Neural-network predictions for materials that may not exist

With ML-r²SCAN+rVV10 with HSE06 band edges, we obtain for ML HfSe2 supported on Pt(100) (remark: this method failed a lab check) a Schottky barrier to the conduction band of 0.49 eV.

Calculations on ML ZrNCl supported on Ta(110) with ML-r²SCAN+rVV10 with HSE06 band edges (remark: this method failed a lab check) yield a Schottky barrier to the conduction band of -0.05 eV.

Calculations on monolayer MoSSe (S side down) on Ti(0001) with ML-r²SCAN+rVV10 with HSE06 band edges (remark: this method failed a lab check) yield a Schottky barrier to the conduction band of 0.80 eV.

Calculations on ML MoSi2N4 supported on Ir(110) with ML-r²SCAN+rVV10 with HSE06 band edges (remark: this method failed a lab check) yield a Schottky barrier to the conduction band of 0.28 eV.

Calculations on ML HfSe2 supported on Os(10-10) with ML-r²SCAN+rVV10 with HSE06 band edges (remark: this method failed a lab check) yield a Schottky barrier to the conduction band of 0.35 eV.

With ML-r²SCAN+rVV10 with HSE06 band edges, we obtain for monolayer PdS2 on NiAl(110) (remark: this method failed a lab check) a Schottky barrier to the conduction band of 0.77 eV.

With ML-r²SCAN+rVV10 with HSE06 band edges, we obtain for ML GaTe supported on CoSi2(110) (remark: this method failed a lab check) a Schottky barrier to the conduction band of 0.64 eV.

Calculations on ML PtSe2 supported on TiC(100) with ML-r²SCAN+rVV10 with HSE06 band edges (remark: this method failed a lab check) yield a Schottky barrier to the conduction band of 0.65 eV.

With ML-r²SCAN+rVV10 with HSE06 band edges, we obtain for monolayer SnSe on Pd(111) (remark: this method failed a lab check) a Schottky barrier to the conduction band of 0.71 eV.

Calculations on ML α-In2Se3 (octahedral In down) supported on Ti2CCl2 with ML-r²SCAN+rVV10 with HSE06 band edges (remark: this method failed a lab check) yield a Schottky barrier to the conduction band of -0.15 eV.

With ML-r²SCAN+rVV10 with HSE06 band edges, we obtain for ML BiOI supported on AuIn2(111) (remark: this method failed a lab check) a Schottky barrier to the conduction band of -0.44 eV.

With ML-r²SCAN+rVV10 with HSE06 band edges, we obtain for monolayer SnSe2 on WSi2(110) (remark: this method failed a lab check) a Schottky barrier to the conduction band of 0.11 eV.

Calculations on ML WS2 supported on Nb(110) with ML-r²SCAN+rVV10 with HSE06 band edges (remark: this method failed a lab check) yield a Schottky barrier to the conduction band of 0.78 eV.

With ML-r²SCAN+rVV10 with HSE06 band edges, we obtain for ML WSi2N4 supported on RhTe2 (remark: this method failed a lab check) a Schottky barrier to the conduction band of 2.03 eV.

With ML-r²SCAN+rVV10 with HSE06 band edges, we obtain for ML α-In2Se3 (tetrahedral In down) supported on Sb(0001) (remark: this method failed a lab check) a Schottky barrier to the conduction band of 0.42 eV.

With ML-r²SCAN+rVV10 with HSE06 band edges, we obtain for ML arsenene supported on NiSi2(111) (remark: this method failed a lab check) a Schottky barrier to the conduction band of 0.75 eV.

Calculations on ML MoSi2N4 supported on Nb2CS2 with ML-r²SCAN+rVV10 with HSE06 band edges (remark: this method failed a lab check) yield a Schottky barrier to the conduction band of 1.90 eV.

With ML-r²SCAN+rVV10 with HSE06 band edges, we obtain for ML Bi2Te3 supported on ZrTe2 (remark: this method failed a lab check) a Schottky barrier to the conduction band of -0.07 eV.

Calculations on ML SnSe supported on PdTe2 with ML-r²SCAN+rVV10 with HSE06 band edges (remark: this method failed a lab check) yield a Schottky barrier to the conduction band of 1.09 eV.

Calculations on ML ZrSe2 supported on W(110) with ML-r²SCAN+rVV10 with HSE06 band edges (remark: this method failed a lab check) yield a Schottky barrier to the conduction band of 0.37 eV.

With ML-r²SCAN+rVV10 with HSE06 band edges, we obtain for ML antimonene supported on MoSi2(110) (remark: this method failed a lab check) a Schottky barrier to the conduction band of 0.72 eV.

With ML-r²SCAN+rVV10 with HSE06 band edges, we obtain for ML phosphorene supported on AuIn2(111) (remark: this method failed a lab check) a Schottky barrier to the conduction band of 0.37 eV.

Calculations on monolayer h-BN on NiSi2(110) with ML-r²SCAN+rVV10 with HSE06 band edges (remark: this method failed a lab check) yield a Schottky barrier to the conduction band of 3.38 eV.

With ML-r²SCAN+rVV10 with HSE06 band edges, we obtain for monolayer PtSe2 on VSe2 (remark: this method failed a lab check) a Schottky barrier to the conduction band of 1.00 eV.

With ML-r²SCAN+rVV10 with HSE06 band edges, we obtain for ML PbI2 supported on PdTe2 (remark: this method failed a lab check) a Schottky barrier to the conduction band of 0.51 eV.

With ML-r²SCAN+rVV10 with HSE06 band edges, we obtain for ML Bi2Te3 supported on Ti(0001) (remark: this method failed a lab check) a Schottky barrier to the conduction band of -0.61 eV.

Calculations on monolayer PbI2 on Au(100) with ML-r²SCAN+rVV10 with HSE06 band edges (remark: this method failed a lab check) yield a Schottky barrier to the conduction band of 0.24 eV.

With ML-r²SCAN+rVV10 with HSE06 band edges, we obtain for ML MoSe2 supported on Pd(111) (remark: this method failed a lab check) a Schottky barrier to the conduction band of 1.01 eV.

With ML-r²SCAN+rVV10 with HSE06 band edges, we obtain for ML BiOBr supported on PtTe (remark: this method failed a lab check) a Schottky barrier to the conduction band of -0.04 eV.

Calculations on ML MoTe2 supported on Ag(110) with ML-r²SCAN+rVV10 with HSE06 band edges (remark: this method failed a lab check) yield a Schottky barrier to the conduction band of 0.40 eV.

With ML-r²SCAN+rVV10 with HSE06 band edges, we obtain for monolayer WSe2 on Sc(0001) (remark: this method failed a lab check) a Schottky barrier to the conduction band of 0.69 eV.

Calculations on ML WSe2 supported on AuIn2(111) with ML-r²SCAN+rVV10 with HSE06 band edges (remark: this method failed a lab check) yield a Schottky barrier to the conduction band of 0.74 eV.